# Learned estimates of DFT results for possibly hypothetical materials (not simulated directly)

At the ML-r2SCAN level, TaRuBaO6 in P312, No. 149 shows an elastic stiffness constant C13 of 60 GPa. At the ML-r2SCAN level, Y4GePTe2 in P2/m shows an elastic stiffness constant C13 of 46 GPa. At the ML-r2SCAN level, IrY5Se4 in I4/mmm, No. 139 shows an elastic stiffness constant C13 of 35 GPa. According to ML-r²SCAN+rVV10, monoclinic potassium hexachlorostannate has an elastic stiffness constant C13 of 10 GPa. According to ML-r2SCAN, Ba2Si2S5 in P2_1/c, No. 14 has an elastic stiffness constant C13 of 24 GPa. At the ML-r²SCAN+rVV10 level, Zn3CrAsP3 in Amm2 shows an elastic stiffness constant C13 of 53 GPa. At the ML-r2SCAN level, W3TiSi2 in F222, No. 22 shows an elastic stiffness constant C13 of 155 GPa. At the ML-r2SCAN level, Sn6Cu5Ga5Y27Sr in C2/m, No. 12 shows an elastic stiffness constant C13 of 34 GPa.